Ge0.12As0.24Te0.64 glass by ML-r2SCAN+D3 (remark: a learned potential made the glass) -> predicted bandgap energy with band tails omitted 0.99 eV
amorphous Fe72Al23Sc5 oxide by ML-r2SCAN (remark: a learned potential made the glass) -> predicted bandgap energy with band tails included 2.81 eV
Ga0.07Ge0.05Te0.63S0.25 glass by ML-HSE06 (remark: a learned potential made the glass) -> predicted bandgap energy with band tails omitted 1.38 eV
amorphous Al58Si34La8 oxide by ML-r2SCAN (remark: a learned potential made the glass) -> predicted bandgap energy with band tails included 4.25 eV
amorphous Ge23As23Ga8S38Te8 by ML-HSE06 (remark: a learned potential made the glass) -> predicted bandgap energy with band tails omitted 1.97 eV
amorphous Ta46La27Al27 oxide by ML-HSE06 (remark: a learned potential made the glass) -> predicted bandgap energy with band tails included 5.09 eV
amorphous Si94Ta6 oxynitride with 16% N by ML-r2SCAN (remark: a learned potential made the glass) -> predicted bandgap energy with band tails included 3.04 eV
amorphous Si56Y32Sc12 oxide by ML-r2SCAN (remark: a learned potential made the glass) -> predicted bandgap energy with band tails included 4.60 eV
As0.12Sb0.07Te0.54Se0.27 glass by ML-r2SCAN+D3 (remark: a learned potential made the glass) -> predicted bandgap energy with band tails omitted 1.01 eV
amorphous Si93Mg7 oxide by ML-HSE06 (remark: a learned potential made the glass) -> predicted bandgap energy with band tails included 6.00 eV
Ga0.65Ge0.1Se0.25 glass by ML-HSE06 (remark: a learned potential made the glass) -> predicted bandgap energy with band tails omitted 1.88 eV
Ge0.18Se0.64S0.18 glass by ML-r2SCAN+D3 (remark: a learned potential made the glass) -> predicted bandgap energy with band tails omitted 1.87 eV